Estimates, from a fitted model

The room-temperature ML-estimated high-frequency dielectric constant of SiSe comes to 9.1.
The room-temperature ML-estimated high-frequency dielectric constant of CsI0.9F0.1 comes to 2.94.